Estimates for ideal, clean interfaces

estimated r2SCAN+rVV10 gives body-centered cubic Na(110)/hexagonal NiAs(10$\bar{1}$1) an interfacial work of separation of 1.4 J/m^2. estimated r2SCAN+rVV10 gives cubic NbN(100)/CaCu5-type YCo$_{5}$(11$\bar{2}$1) an interfacial work of separation of 3.08 J/m^2. estimated r2SCAN+rVV10 predicts that the NiAl(110)–AlF$_{3}$(10$\bar{1}$0) interface (remark: this method failed a lab check: a work of adhesion's change between two substrates) has an interfacial work of separation of 0.26 J/m^2. estimated r2SCAN+rVV10 gives β-Li$_{3}$Sb(100)/trirutile ZnSb$_{2}$O$_{6}$(100) an interfacial work of separation of 1.96 J/m^2.